Estimates only: a machine-learned model predicted what each named method would give, and no value below is a calculation or measurement. Some random noise has been added.

ML-r2SCAN puts the relaxed adhesion energy (work per area to split the interface, minimized over which surface keeps the impurity) for Cr(110)/β-silicon nitride-structured Si3N4(10-10) with B impurities at 7.3e14 cm⁻² between film and substrate (remark: not checked against measurements) at 2.9 J m-2.
Method: ML-r2SCAN; property: interface segregation energy (lowest-energy interface site minus semiconductor bulk site); structure: interstitial Zn at an interface site in the NiSi (MnP type)/SiGe(110) stack (remark: an idealized interface); value: about -1.9 eV.
Applied to an interstitial Al atom at the Pb/Si(100) interface (remark: an idealized interface), ML-r2SCAN gives the segregation energy per dopant atom as -2.6 eV.
The entry for the RuAl(110)/TiC(001) stack with a sheet density of 1.2e15 S atoms per cm² between the layers (remark: this method has passed no lab check, and failed one on pairs that react) records the ML-r²SCAN+rVV10 relaxed work of separation (cost per unit area of detaching the film, with the impurity on the more favourable face) as 1.3 J m-2.
The ML-r2SCAN value of the best-site segregation energy for Yb3Ge5 on Si(111) with an extra Na atom between lattice sites at the interface (remark: an idealized interface) is -0.2 eV.
The entry for the Au_Si–Hf_Ge complex in zinc-blende Si0.5Ge0.5 (chemically ordered alloy) records the ML-HSE06 pairing energy (neutral defects, > 0 is attractive) as 1.2 eV.
With exchange and correlation described by ML-r2SCAN, the segregation energy (minimum dopant energy over interface sites minus its energy within the semiconductor) for an interstitial Au atom at the interface between Pb and SiGe(100) (remark: an idealized interface) is -2.8 eV.
Within ML-HSE06, the binding energy Eb (energy cost of separating the pair) for neutral pair from neutral constituents for Cl on O's site next to vanadium on Sc's site in cubic Sc2O3 (Ia-3) comes to about 0.0 eV.
